Machine-learning estimates, not calculations

| crystal | case | functional | result |
|---|---|---|---|
| InGaAs2 | +2 state of W_int, ordered zinc-blende | estimated HSE06 | kinetic barrier to long-range diffusion 1.06 eV |
| rhombohedral LaAlO3 | complex of F replacing an O atom and Sn replacing a La atom | surrogate HSE06 | binding energy (positive if they attract) (F_O(+1) + Sn_La(+1) → F_O–Sn_La(+2)) 0.05 eV |
| wurtzite BeO | +2 state of mobile interstitial Cr | ML-estimated r2SCAN | migration enthalpy 1.64 eV |
| zincblende aluminum arsenide | Mg substitutional on Al next to an interstitial vanadium atom | ML-predicted DFT-HSE06 | binding energy for (Mg_Al-vanadiumᵢ)¹⁺ formed from Mg_Al¹⁻ + vanadiumᵢ²⁺ (energy released on pairing) 0.97 eV |